| Crystal | Functional | Remark | Φm,eff [eV] |
|---|---|---|---|
| BePd–a-SiO₂ interface | ML-r2SCAN meta-GGA | a learned potential made the glass; this method failed a lab check | 4.19 |
| largely disordered Zr₃Cu–a-ZrO₂ interface | ML-r2SCAN meta-GGA | a learned potential made the glass; this method failed a lab check | 3.65 |